Output of a DFT surrogate for known or invented materials (not first-principles results):

ML-DFT (r2SCAN) gives the (001) facet of W₄Os [Fmmm] a WF of 4.94 eV.
ML-DFT (r2SCAN) gives the (210) facet of Ca₈Zn₂₀Ir₃Pt [C2] a WF of 3.36 eV.